# Estimates from a network trained on simulations for materials that may not exist

At the ML-r2SCAN with HSE06 band edges level, O vacancy in Ba2Sc2O5 in Pma2 (in the growth that favours it most) (remark: further charges may be stable) shows an E_form (EF at midgap) of -1.69 eV.
According to ML-r2SCAN with HSE06 band edges, holmium incorporated on the strontium sublattice (HoSr) in Sr₂Al₆O₁₁ in Pnnm (in the growth regime where the defect forms most readily) (remark: further charges may be stable) has an E_form (EF at midgap) of 0.13 eV.
According to ML-r2SCAN with HSE06 band edges, a hydrogen interstitial defect (Hᵢ) in Sr₂P₂S₆ in P2₁/c (in the growth regime where the defect forms most readily) (remark: further charges may be stable) has an E_form (EF at midgap) of 1.79 eV.
According to ML-r2SCAN+rVV10 with HSE06 band edges, sodium incorporated on the strontium sublattice (NaSr) in Sr₃BeSe₄ in I-42m (in the growth regime where the defect forms most readily) (remark: further charges may be stable) has an E_form (EF at midgap) of -0.37 eV.
According to ML-r2SCAN with HSE06 band edges, palladium incorporated on the aluminum sublattice (PdAl) in InAlO₃ in P6₃/mmc (in the growth regime where the defect forms most readily) (remark: further charges may be stable) has an E_form (EF at midgap) of 0.97 eV.
According to ML-r2SCAN with HSE06 band edges, antimony incorporated on the tin sublattice (SbSn) in Cu₂MnSnS₄ in I-42m (in the growth regime where the defect forms most readily) (remark: further charges may be stable) has an E_form (EF at midgap) of 0.90 eV.
At the ML-r2SCAN with HSE06 band edges level, F on O's site in SrWO4 in P4/nbm (in the growth that favours it most) (remark: further charges may be stable) shows an E_form (EF at midgap) of 0.14 eV.
At the ML-r2SCAN with HSE06 band edges level, yttrium incorporated on the niobium sublattice (YNb) in GaNbO₄ in C2/m (in the growth regime where the defect forms most readily) (remark: further charges may be stable) shows an E_form (EF at midgap) of 2.62 eV.
According to ML-r2SCAN with HSE06 band edges, In on Cu's site in CuBO2 in I-42d (in the growth that favours it most) (remark: further charges may be stable) has an E_form (EF at midgap) of 3.41 eV.
According to ML-r2SCAN with HSE06 band edges, carbon incorporated on the oxygen sublattice (CO) in GaAlO₃ in R32 (in the growth regime where the defect forms most readily) (remark: further charges may be stable) has an E_form (EF at midgap) of 4.93 eV.
At the ML-r2SCAN with HSE06 band edges level, Te on S's site in ZrOS in P213 (in the growth that favours it most) (remark: further charges may be stable) shows an E_form (EF at midgap) of 1.49 eV.
According to ML-r2SCAN with HSE06 band edges, carbon incorporated on the oxygen sublattice (CO) in BaCa₂MgSi₂O₈ in P-3 (in the growth regime where the defect forms most readily) (remark: further charges may be stable) has an E_form (EF at midgap) of 4.00 eV.
According to ML-r2SCAN+rVV10 with HSE06 band edges, a gallium vacancy (VGa) in AgCd₂GaTe₄ in I-42m (in the growth regime where the defect forms most readily) (remark: further charges may be stable) has an E_form (EF at midgap) of 1.73 eV.
At the ML-r2SCAN with HSE06 band edges level, an oxygen vacancy (VO) in SrAg₂RuSeO₆ in Cmcm (in the growth regime where the defect forms most readily) (remark: further charges may be stable) shows an E_form (EF at midgap) of 1.49 eV.
According to ML-r2SCAN with HSE06 band edges, bromine incorporated on the oxygen sublattice (BrO) in PbMg₃₈O₃₉ in I4/m (in the growth regime where the defect forms most readily) (remark: further charges may be stable) has an E_form (EF at midgap) of 4.58 eV.
According to an ML model of the study of a defect (r2SCAN, against HSE06's band edges), a hydrogen interstitial defect (Hᵢ) in orthorhombic Zr₃N₄ (remark: further charges may be stable) has an energy of formation of the defect with the Fermi energy at the gap centre, in the growth limit that favours it of 0.66 eV.
At the ML-r2SCAN with HSE06 band edges level, a gallium self-interstitial (Gaᵢ) in Ga₄GeO₇ in Pmn2₁ (in the growth regime where the defect forms most readily) (remark: further charges may be stable) shows an E_form (EF at midgap) of 1.27 eV.
According to ML-r2SCAN+rVV10 with HSE06 band edges, chlorine incorporated on the selenium sublattice (ClSe) in K₃GePSe₇ in P-1 (in the growth regime where the defect forms most readily) (remark: further charges may be stable) has an E_form (EF at midgap) of 1.07 eV.
At the ML-r2SCAN with HSE06 band edges level, a selenium-on-sulfur antisite (SeS) in Se₂S in P2/c (in the growth regime where the defect forms most readily) (remark: further charges may be stable) shows an E_form (EF at midgap) of -0.05 eV.
At the ML model of the study of a defect (r2SCAN+rVV10, against HSE06's band edges) level, chromium incorporated on the indium sublattice (CrIn) in ZnInAsSe in R3m (remark: further charges may be stable) shows an energy of formation of the defect with the Fermi energy at the gap centre, in the growth limit that favours it of 1.33 eV.
At the ML model of the study of a defect (r2SCAN, against HSE06's band edges) level, a sulfur interstitial defect (Sᵢ) in Ca₃Sm₃Sb₄P₉Au₃ in I-43d (remark: further charges may be stable) shows an energy of formation of the defect with the Fermi energy at the gap centre, in the growth limit that favours it of 2.09 eV.
According to ML-r2SCAN with HSE06 band edges, an antimony vacancy (VSb) in SrSb₂O₆ in P-31m (in the growth regime where the defect forms most readily) (remark: further charges may be stable) has an E_form (EF at midgap) of 8.14 eV.
According to ML-r2SCAN+rVV10 with HSE06 band edges, a germanium vacancy (VGe) in Ge₃TeAs₃Se₂ in Pnna (in the growth regime where the defect forms most readily) (remark: further charges may be stable) has an E_form (EF at midgap) of 1.48 eV.
At the ML-r2SCAN with HSE06 band edges level, Y on Ba's site in Ba2MgSi2O7 in C2/c (in the growth that favours it most) (remark: further charges may be stable) shows an E_form (EF at midgap) of -0.20 eV.